According to ML-r2SCAN, Mg2Sc3CuTe6Se (No. 38) has an electronic permittivity by r2SCAN of 9.
According to ML-r2SCAN, MgBeSi2C2 (No. 156) has an electronic permittivity of 9.
According to ML-r2SCAN, Ca2NI (P21) has an electronic permittivity by r2SCAN of 4.8.
At the ML-r2SCAN level, Sr5As2OS (No. 113) shows an electronic permittivity of 6.1.